These calculated values have been blurred a little, so none is exact.

The approximate HSE06 prediction for the pair binding energy for neutral defects (positive if bound) of Cl on Se's site next to interstitial H in zinc-blende ZnSe (F-43m) is about 2.04 eV.
Modelling Li on Al's site next to interstitial H in wurtzite AlN (P63mc) with approximate HSE06, one finds that the pair binding energy for neutral defects (positive if bound) is about 5.6 eV.
Note on a pair made of a hafnium vacancy and a fluorine substitutional on oxygen in HfSiO4 (I41/amd): pair binding energy for neutral defects (positive if bound) with approximate HSE06 is 6.2 eV.
Property: pair binding energy for neutral defects (positive if bound); system: As on Si's site next to O on C's site in 4H-SiC (P63mc); approximate HSE06 value: about 1.86 eV.
With exchange and correlation described by approximate HSE06, the pair binding energy for neutral defects (positive if bound) for a pair made of a nitrogen substitutional on oxygen and a carbon substitutional on oxygen in monoclinic ZrO2 (P21/c) (remark: a level of C_O–N_O may be missing) is 2.43 eV.
For a system consisting of a pair made of an oxygen vacancy and a chlorine substitutional on oxygen in α-Al2O3, the approximate HSE06 pair binding energy for neutral defects (positive if bound) is 2.07 eV.
Evaluating the pair binding energy for neutral defects (positive if bound) for a pair made of a zinc substitutional on tin and a nitrogen substitutional on oxygen in rutile SnO2 with approximate HSE06 gives about 2.2 eV.
We report the approximate HSE06 pair binding energy for neutral defects (positive if bound) for Ta on W's site next to interstitial H in 2H-WS2 (P63/mmc) as about 1.99 eV.
The entry for Hf on Si's site next to Hf on Si's site in β-Si3N4 (P63/m) records the approximate HSE06 pair binding energy for neutral defects (positive if bound) as about -0.02 eV.
For a pair made of a fluorine substitutional on oxygen and a chlorine substitutional on oxygen in monoclinic ZrO2, we find the approximate HSE06 pair binding energy for neutral defects (positive if bound) to be about 0.1 eV.
For the pair binding energy for neutral defects (positive if bound) of a pair made of a fluorine substitutional on oxygen and an aluminum substitutional on magnesium in MgO (Fm-3m), approximate HSE06 yields 0.93 eV.
